These calculated values have been blurred a little, so none is exact

ZB InP, O–S defect pair (O_P–S_P) by approximate DFT-HSE06 (remark: the host may rearrange around O_P–S_P(0)) → complex binding energy (positive if bound) for neutral pair from neutral constituents 0.1 eV
h-BN, O–vacancy defect pair (O_N–Va_N) by approximate DFT-HSE06 (remark: O_N–v_N can rearrange into a lower defect) → complex binding energy (positive if bound) for (O_N-Va_N)•• formed from O_N• + Va_N• -1.35 eV
wurtzite AlN (space group P63mc), S on N's site next to a vacancy of N by approximate DFT-HSE06 (remark: S_N–v_N(+4) may not be converged) → complex binding energy (positive if bound) for p-type limit, EF = Ev -1.14 eV
monoclinic HfO2 (space group P21/c), La on Hf's site next to W on Hf's site by approximate DFT-HSE06 (remark: some electrons of La_Hf–W_Hf(-4) may be the host's own; some electrons of W_Hf(-3) may be the host's own) → complex binding energy (positive if bound) for (La_Hf-W_Hf)′′′′ formed from La_Hf′ + W_Hf′′′ 0.1 eV
wurtzite GaN (space group P63mc), B–Ga defect pair (B_Ga–Ga_i) by approximate DFT-HSE06 (remark: the host may rearrange around B_Ga–Ga_i(-1)) → (0/−) CTL above the VBM 2.93 eV
4H-CSi, Be–O defect pair (Be_Si–O_i) by approximate DFT-HSE06 (remark: Be_Si–O_i can rearrange into a lower defect) → complex binding energy (positive if bound) for (Be_Si-O_i)′ formed from Be_Si′ + O_i× 1.81 eV
HfZrO4 (space group Pc), La on Hf's site next to W on Hf's site, an ordered alloy by approximate DFT-HSE06 → complex binding energy (positive if bound) for (La_Hf-W_Hf)•• formed from La_Hf× + W_Hf•• 0.38 eV
beta-Ga2O3 (space group C2/m), Al–S defect pair (Al_Ga–S_O) by approximate DFT-HSE06 (remark: Al_Ga–S_O(+6) can rearrange into a lower defect; Al_Ga–S_O(+6) may not be converged; the host may rearrange around Al_Ga–S_O(+6); S_O(+4) may not be converged; the host may rearrange around S_O(+4)) → complex binding energy (positive if bound) for (Al_Ga-S_O)•••••• formed from Al_Ga× + S_O•••• + 2 h⁺ 0.95 eV
monoclinic ZrO2 (space group P21/c), Ca on Zr's site next to La on Zr's site by approximate DFT-HSE06 (remark: the host may rearrange around Ca_Zr–La_Zr(0); the host may rearrange around Ca_Zr(0)) → complex binding energy (positive if bound) for neutral pair from neutral constituents 0.42 eV
diamond cubic Si (space group Fd-3m), Sn on Si's site next to interstitial Si by approximate DFT-HSE06 → complex binding energy (positive if bound) for (Sn_Si-Si_i)× formed from Sn_Si× + Si_i× -0.32 eV
MgO (space group Fm-3m), diffusion of O-site Cl via O vacancies, rock-salt, +1 charge state by approximate DFT-r2SCAN (remark: At the highest saddle the closed shell isn't the lowest electronic state) → energy barrier for three-dimensional migration 4.63 eV
zinc-blende GeSi (space group F-43m), C–P defect pair (C_Si–P_Ge), ordered alloy structure by approximate DFT-HSE06 (remark: C_Si–P_Ge(+1) can rearrange into a lower defect; C_Si–P_Ge(0) can rearrange into a lower defect) → (+/0) CTL below the CBM 0.63 eV
zinc-blende AsGa, B–H defect pair (B_Ga–H_i) by approximate DFT-HSE06 → complex binding energy (positive if bound) for (B_Ga-H_i)• formed from B_Ga× + H_i• 0.25 eV